Within ML-r²SCAN+rVV10, a Pb(001) coating on HfC(110) (remark: this method failed a lab check) is found to have a work of separation of 2.21 J/m².
Within ML-r²SCAN+rVV10, a Tl(0001) coating on LiAlO2(100) (remark: this method failed a lab check) is found to have a work of separation of 0.35 J/m².